Surrogate-model predictions

Compound, Space group, Case, Functional, Remark, (1-/2-) CTL above the VBM [eV]
monoclinic hafnium dioxide, "P2_1/c, monoclinic", defect pair of C at the O position and Mo at the Hf position, ML-predicted HSE06, shallow levels aren't counted, 4.57